Within ML-HSE06, Cd on K's site in K5CdGaSbAs5 in P2/c (remark: further charges may be stable) is found to have an acceptor ionization energy (−1/0) of 1.0 eV.

An aluminum-for-chlorine substitution in BaCl₂F₇ in P1, No. 1 was studied in ML-HSE06 (remark: further charges may be stable), where its acceptor ionization energy (−1/0) equals 2.5 eV.

Within ML-HSE06, a N_O center in La3GaO6 (lanthanum gallium oxide) in Cmc2_1, orthorhombic (remark: further charges may be stable) is found to have an acceptor ionization energy (−1/0) of 2.3 eV.

Within ML-r2SCAN+rVV10 with HSE06 band edges, O on F's site in Ca2BiF in P21/c (remark: further charges may be stable) is found to have an acceptor ionization energy (−1/0) of 0.1 eV.

Within ML-r2SCAN with HSE06 band edges, a H_i center in BaAg2MgV2O8 in P-3, trigonal (remark: further charges may be stable) is found to have an acceptor ionization energy (−1/0) of 3.8 eV.

Mn on Ho's site in CsHoZnTe3 in Cmcm was studied in ML-HSE06 (remark: further charges may be stable; 4f levels left out), where its acceptor ionization energy (−1/0) equals 0.2 eV.

A Nb_Al center in AgAlSeS in Cc, monoclinic was studied in ML-HSE06 (remark: further charges may be stable), where its acceptor ionization energy (−1/0) equals 2.4 eV.

A V_B center in KCa2(BO3)Cl2 in R32, rhombohedral was studied in ML-HSE06 (remark: further charges may be stable), where its acceptor ionization energy (−1/0) equals 2.7 eV.

A V_S center in Al4C2SeS in Pc, monoclinic was studied in ML-r2SCAN with HSE06 band edges (remark: further charges may be stable), where its acceptor ionization energy (−1/0) equals 2.7 eV.

Within ML-r2SCAN+rVV10 with HSE06 band edges, an As_Te center in Nb2SiTe4 in P2_1/c, monoclinic (remark: further charges may be stable) is found to have an acceptor ionization energy (−1/0) of 0.1 eV.

A Cr_Sn center in AgCuZnSnTe4 in I-4, tetragonal was studied in ML-HSE06 (remark: further charges may be stable), where its acceptor ionization energy (−1/0) equals 0.2 eV.

Li on Zn's site in ZnAu2F8 in P21/c was studied in ML-DD-RSH-CAM (remark: further charges may be stable), where its acceptor ionization energy (−1/0) equals 2.4 eV.

A Te_S center in ordered MgSe0.75S0.25 in Pmn2_1, orthorhombic was studied in ML-r2SCAN+rVV10 with HSE06 band edges (remark: further charges may be stable), where its acceptor ionization energy (−1/0) equals 4.2 eV.

Li on Zn's site in ZnGeAsP in Cc was studied in ML-DD-RSH-CAM (remark: further charges may be stable), where its acceptor ionization energy (−1/0) equals 0.0 eV.

Within ML-DD-RSH-CAM, an Y_Zr center in Y2ZrO5 (yttrium zirconium oxide) in Pnma, orthorhombic (remark: further charges may be stable) is found to have an acceptor ionization energy (−1/0) of 1.5 eV.

N on O's site in CaSO4 in I41/a was studied in ML-HSE06 (remark: further charges may be stable), where its acceptor ionization energy (−1/0) equals 3.0 eV.

A Co_Cd center in cadmium tin phosphide in I-42d, tetragonal was studied in ML-DD-RSH-CAM (remark: further charges may be stable), where its acceptor ionization energy (−1/0) equals 1.2 eV.

An In_Bi center in TbBi2O4Br in P4/mmm, tetragonal was studied in ML-r2SCAN with HSE06 band edges (remark: further charges may be stable; 4f levels left out), where its acceptor ionization energy (−1/0) equals 2.3 eV.

Within ML-HSE06, a N_i center in Ga2SiN3 in P6_322, hexagonal (remark: further charges may be stable) is found to have an acceptor ionization energy (−1/0) of 1.5 eV.

Within ML-r2SCAN+rVV10 with HSE06 band edges, a Zn_Ga center in Ag2Ga2TeSe3 in C2, monoclinic (remark: further charges may be stable) is found to have an acceptor ionization energy (−1/0) of 0.0 eV.

Within ML-HSE06, a B_Ge center in Be2Ge2As3P in C2, monoclinic (remark: further charges may be stable) is found to have an acceptor ionization energy (−1/0) of 0.0 eV.

Within ML-r2SCAN with HSE06 band edges, a Mg_As center in SrGa2As2 (strontium gallium arsenide) in P2/m, monoclinic (remark: further charges may be stable) is found to have an acceptor ionization energy (−1/0) of 0.1 eV.

A V_K center in K3TlSnS4 (potassium thallium tin sulfide) in P-43n, cubic was studied in ML-r2SCAN+rVV10 with HSE06 band edges (remark: further charges may be stable), where its acceptor ionization energy (−1/0) equals 0.7 eV.

Within ML-HSE06, an In_Sn center in TiSn2O4 (titanium tin oxide) in P4_2/mbc, tetragonal (remark: further charges may be stable) is found to have an acceptor ionization energy (−1/0) of 0.9 eV.

A C_O center in BaGe(BO3)2 in R-3, rhombohedral was studied in ML-DD-RSH-CAM (remark: further charges may be stable), where its acceptor ionization energy (−1/0) equals 5.2 eV.

A Zr_Ac center in Ac2TeSe2 in P-3m1, trigonal was studied in ML-r2SCAN with HSE06 band edges (remark: further charges may be stable), where its acceptor ionization energy (−1/0) equals 2.3 eV.

Within ML-HSE06, a Ba_Sb center in Ba3YSb3 (barium yttrium antimonide) in C2/c, monoclinic (remark: further charges may be stable) is found to have an acceptor ionization energy (−1/0) of 0.8 eV.

Te on Ge's site in CaGeSiO5 in C2/c was studied in ML-HSE06 (remark: further charges may be stable), where its acceptor ionization energy (−1/0) equals 4.8 eV.

Within ML-HSE06, a N_B center in Ca2BN2F in Pnma, orthorhombic (remark: further charges may be stable) is found to have an acceptor ionization energy (−1/0) of 3.4 eV.

A Fe_Li center in Li7TaO6 (lithium tantalum oxide) in R3, rhombohedral was studied in ML-DD-RSH-CAM (remark: further charges may be stable), where its acceptor ionization energy (−1/0) equals 7.6 eV.

A Cl_O center in K3V2AsO8 in P1, triclinic was studied in ML-HSE06 (remark: further charges may be stable), where its acceptor ionization energy (−1/0) equals 3.6 eV.

In on Ga's site in GaAlN2 in P3m1 was studied in ML-r2SCAN with HSE06 band edges (remark: further charges may be stable), where its acceptor ionization energy (−1/0) equals 4.5 eV.